Estimates from a network trained on simulations:

According to ML-r2SCAN+rVV10, HfH$_{2}$(101) deposited on Pt$_{2}$B(10$\bar{1}$0) (remark: this method failed a lab check) has a separation work of 3.27 J/m².

According to ML-r2SCAN+rVV10, Ag(NH$_{3}$)F (P2$_{1}$/m) has a hole effective mass of 1.77 m_e.

According to ML-r2SCAN, a neutral vacant silver site ($\mathrm{Va_{Ag}}$) in Ag$_{2}$HgSiS$_{4}$ (Pmn2$_{1}$) (at the Ag-rich extreme) has an energy of formation of 0.69 eV.

At the ML-DD-RSH-CAM level, Pb1 Pr2 S8 Sn2 (C2/c) (remark: 4f levels left out) shows a predicted bandgap of 2.89 eV.

At the ML-r2SCAN level, HfMoAl$_{6}$ (P4/mmm) shows a modulus of elasticity in shear of 102 GPa.

According to an ML model of a learned potential, amorphous Sc/Y-doped SiO$_{2}$ (7 cation % Sc and 3 cation % Y) has a specific mass of 2.32 g/cm³.

According to ML-r2SCAN with HSE06's shift, a-Ti-La-Ge-O (cation ratio Ti:La:Ge = 61:28:11) (remark: a learned potential made the glass; this method failed a lab check) has a predicted Tauc-plot optical bandgap of 4.31 eV.

At the ML-r2SCAN level, DyCuZnSi2 (I-4m2) shows a modulus of elasticity in shear of 60 GPa.

At the ML-r2SCAN+U level, CaCo$_{3}$(P$_{2}$O$_{7}$)$_{2}$ (P2$_{1}$/c) shows an E$_{form}$ of -2.39 eV/atom.

According to ML-r2SCAN, the (11$\bar{2}$6) Li$_{2}$MgSnS$_{4}$ surface (R3) has a surface energy σ of 0.57 J/m².

At the ML-r2SCAN+rVV10 level, K(110)/TiSi$_{2}$(001) (C54 structure) (remark: this method failed a lab check) shows an ideal work of separation (W$_{sep}$) of 0.82 J/m².

According to ML-DD-RSH-CAM, interstitial F in CsHIF7 (P-1) (remark: further charges may be stable) has a (0/1−) level relative to the valence band maximum of 4.48 eV.

At the ML-r2SCAN+U level, FePS2 (P4/mmm) shows a predicted bandgap of 0.00 eV.

According to ML-r2SCAN, V$_{3}$Ir$_{4}$P (Im$\bar{3}$m) has a modulus of elasticity in shear of 134 GPa.

At the ML-r2SCAN with HSE06 band edges level, Mo$_{2}$B/Ga$_{2}$AsP(001) (remark: this method failed a lab check) shows an n-type SBH of 1.00 eV.

According to ML-r2SCAN+rVV10 with HSE06 band edges, Ba$_{3}$As$_{2}$O$_{8}$(0001) contacted by V$_{3}$B$_{4}$(001) (remark: this method failed a lab check) has an n-type SBH of 0.41 eV.

According to ML-r2SCAN, a crystalline OsW/amorphous HfO$_{2}$ gate stack, with 7 O/nm² at the interface (remark: a learned potential made the glass; this method failed a lab check) has an effective gate work function φ$_{m}$,eff of 5.02 eV.

At the ML-r2SCAN level, Ca$_{3}$As$_{4}$Ir$_{3}$W (Pmmm) shows a ħω_p of 3.09 eV.

According to ML-r2SCAN, Hf2ZnN (P63/mmc) has a bulk modulus B$_{0}$ of 153 GPa.

According to ML-r2SCAN, NaCaCuCl$_{4}$ (R$\bar{3}$) has a predicted bandgap of 3.10 eV.

At the ML-HSE06 level, Se on F's site in SrAgSeF (P4/nmm) (remark: further charges may be stable) shows a (0/1−) level relative to the valence band maximum of 0.61 eV.

According to ML-HSE06, the (010) Ho$_{2}$LaInS$_{6}$ surface (P2$_{1}$/c) (from the bulk band edges) (remark: 4f levels left out) has an E$_{vac}$ − E$_{VBM}$ of 6.57 eV.

According to ML-r2SCAN+U+rVV10 and HSE06, MgSn$_{3}$O$_{7}$·3H$_{2}$O (R$\bar{3}$) has a static ε$_{r}$ of 7.4.

At the ML-r2SCAN+rVV10 level, BL SbPO$_{3}$ (remark: this method failed a lab check) shows an interfacial work of separation of 0.316 J/m².

According to ML-r2SCAN, Mn$_{3}$Pd$_{4}$Ge (I4/mmm) has a predicted bandgap of 0.00 eV.

According to ML-r2SCAN, a Cr$_{3}$Ir/amorphous HfSiO$_{4}$ gate stack (remark: a learned potential made the glass; this method failed a lab check) has an effective gate work function φ$_{m}$,eff of 4.42 eV.

According to ML-r2SCAN+rVV10, Zn$_{21}$In$_{2}$Sb$_{15}$P$_{29}$ (R3) has a predicted bandgap of 0.50 eV.

According to ML-PBEsol + SOC, Sr$_{2}$ZnIn$_{10}$Cu (C2/c) has a ρ(300 K) of 32.0 uOhm cm.

At the ML-r2SCAN+rVV10 with HSE06 band edges level, BeSe(100) contacted by ZrMo$_{2}$(100) (remark: this method failed a lab check) shows an n-type SBH of 1.57 eV.

According to ML-r2SCAN+rVV10, K$_{3}$YBi$_{2}$Se$_{6}$ (C2/m) has a predicted bandgap of 2.33 eV.

At the ML-r2SCAN level, Ga$_{3}$CoAl$_{3}$Si$_{2}$ (P$\bar{6}$2m) shows a modulus of elasticity in shear of 51 GPa.

At the ML-r2SCAN+rVV10 level, the (01$\bar{1}$3) Ca$_{3}$Ni$_{4}$P$_{2}$ surface (P$\bar{3}$m1) shows a work function of 3.28 eV.